# Machine-learning estimates for known or invented materials (not simulated directly)

With ML-r2SCAN, we obtain for a RhZrHf(1 3 1) slab in No. 69 an electron work function of 4.0 eV. Calculations on W3NiAc4S7 in No. 20 with ML-r2SCAN yield a ΔEf of -1.5 eV atom⁻¹.